Estimated by a model fitted to DFT

ML-predicted HSE06 predicts that the Sn-on-Zr substitution paired with the C-on-O substitution at nearest-neighbour distance in monoclinic ZrO2 (P21/c) has a binding energy of the -2 complex of 0.89 eV. ML-estimated HSE06 predicts that Cu on the Hf site next to substitutional Y on the Hf sublattice in monoclinic HfO2 (P21/c) has a binding energy (positive if they attract) (Cu_Hf(-2) + Y_Hf(-1) → Cu_Hf–Y_Hf(-3)) of -0.11 eV. ML-HSE06 gives the F_i defect and the Co interstitial side by side in theta-Al2O3 (C2/m) a neutral complex dissociation energy of 4.91 eV. surrogate HSE06 gives Mn replacing a C atom beside an As atom occupying a Si site in 3C-SiC an equilibrium binding energy at the valence band's top of -0.77 eV. ML-HSE06 predicts that B_Zn with a neighbouring V_Zn carrying total charge -1 in ZnO (P63mc) (wurtzite) has a kinetic barrier to long-range diffusion of 1.91 eV. surrogate HSE06 predicts that Al on Ge's site next to Zn on Ge's site in diamond-cubic Ge (Fd-3m) has a binding energy evaluated at mid-gap of -0.78 eV. ML-HSE06 gives the first-neighbour pair formed by P substituting for N and interstitial O in wurtzite GaN (remark: shallow levels aren't counted) a 0/-2 charge-state transition energy above the VBM of 2.67 eV. ML-predicted r2SCAN gives the Hf_Be–V_Be complex with charge -2 in wurtzite BeO a kinetic barrier to long-range diffusion of 2.49 eV. estimated HSE06 gives germanium on the silicon site paired with phosphorus replacing a silicon atom in diamond cubic Si (Fd-3m) a fixed-charge binding energy for Ge_Si(0) + P_Si(+1) → Ge_Si–P_Si(+1) of -0.01 eV. ML-estimated HSE06 gives substitutional Zn on the Ga sublattice next to interstitial Ni in β-Ga2O3 a binding energy (positive if they attract) (Zn_Ga(-1) + Ni_i(+2) → Zn_Ga–Ni_i(+1)) of 1.3 eV. surrogate HSE06 gives a nearest-neighbor pair of an extra, interstitial Na atom and Re replacing an In atom in crystalline InGaZnO4, with Ga and Zn ordered in rows a binding energy (positive if they attract) (Fermi level at the valence band's top) of -2.16 eV. ML-r2SCAN predicts that S_F–V_F pair [0] in CaF2 (Fm-3m) (fluorite-type) has a migration barrier of 1.76 eV. estimated HSE06 gives the complex formed by vanadium in an interstitial position and C on the Si site in α-quartz SiO2 an E_bind (energy released on pairing) for C_Si⁰ + vanadium_i⁻¹ ⇌ (C_Si-vanadium_i)⁻¹ of 2.49 eV. estimated HSE06 predicts that a complex of Y at a site normally held by La and the Re-on-La substitution at nearest-neighbour separation in A-type La2O3 (remark: shallow levels aren't counted) has a E(-2/-3) − E_VBM of 4.98 eV. surrogate HSE06 predicts that Ag on Al's site next to a vacancy of Al in wurtzite AlN has an energy lowering upon pairing, Ag_Al(-2) + v_Al(-1) → Ag_Al–v_Al(-3) of -0.35 eV. surrogate HSE06 gives interstitial Ta atoms in the +1 charge state in HfZrO4 (ordered ferroelectric) a rate-limiting migration barrier of 2.24 eV. ML-estimated r2SCAN predicts that Fe_C bound to a nearest-neighbour C vacancy with charge -2 in C (Fd-3m) (diamond-cubic) has an energy barrier for diffusion (excluding formation) of 7.52 eV. ML-HSE06 gives a complex of Li on the B site and Sc substituting for B in c-BN an energy lowering upon pairing, Li_B(+1) + Sc_B(0) → Li_B–Sc_B(+1) of 0.93 eV. surrogate HSE06 gives a complex of arsenic replacing an yttrium atom and silicon replacing an yttrium atom in bixbyite Y2O3 a binding energy (positive if they attract) (Fermi level at the conduction band's bottom) of 0.4 eV. ML-estimated HSE06 predicts that the C_Hf-Mn_Si pair in hafnon, HfSiO4 (remark: shallow levels aren't counted) has a ε(+1/0) − E_V of 1.95 eV. surrogate HSE06 gives substitutional Nb on the W sublattice paired with an O interstitial in 2H-WSe2 (remark: shallow levels aren't counted) an energy of the 0/-1 transition above the valence band top of 0.17 eV. ML-estimated HSE06 gives substitutional Ca on the Si sublattice next to a Cl interstitial in orthorhombic Si2N2O an association energy for Ca_Si(-2) + Cl_i(+1) → Ca_Si–Cl_i(-1) of 2.89 eV. estimated HSE06 gives W(i), q = +2 in rhombohedral LiTaO3 a migration barrier of 2.37 eV. ML-HSE06 gives the first-neighbour pair formed by an extra Fe atom between lattice sites and Ba at a site normally held by Si in β-Si3N4 (P63/m) an energy lowering upon pairing, Ba_Si(-1) + Fe_i(+1) → Ba_Si–Fe_i(0) of 2.17 eV. ML-HSE06 predicts that the Ge-on-W substitution in the first coordination shell of the Se_S substitutional defect in 2H-WS2 (P63/mmc) has a E_B (neutral) of -0.08 eV. ML-HSE06 predicts that substitutional Li on the Mo site as a nearest neighbour of As occupying one Mo site in bulk 2H-MoS2 (remark: shallow levels aren't counted) has a position of the -2/-3 level above the VBM of 1.25 eV. surrogate HSE06 predicts that a missing oxygen atom next to a lithium interstitial in zircon (ZrSiO4) has a binding energy of the pair in charge state +1 of 0.64 eV. surrogate HSE06 predicts that the 1NN complex of F at an interstitial site with a single N interstitial in rutile GeO2 (P42/mnm) (remark: shallow levels aren't counted) has a transition level below conduction band (+2/+1) of 2.83 eV. estimated r2SCAN gives Te-site F with an adjacent Te vacancy [-1] in zinc-blende ZnTe an energy barrier for diffusion (excluding formation) of 2.03 eV. surrogate HSE06 gives C at a P site paired with Ga at a P site in zinc-blende InP (F-43m) a binding energy (attraction positive) for C_P(-1) + Ga_P(+1) → C_P–Ga_P(0) of 0.66 eV. ML-HSE06 gives a single Ge atom replacing In adjacent to S occupying one O site in bixbyite In2O3 (Ia-3) (remark: shallow levels aren't counted) a transition level above valence band (+3/+1) of 1.32 eV. surrogate HSE06 gives C in interstitial configuration with charge 0 in zinc-blende ZnSe a kinetic barrier to long-range diffusion of 1.1 eV.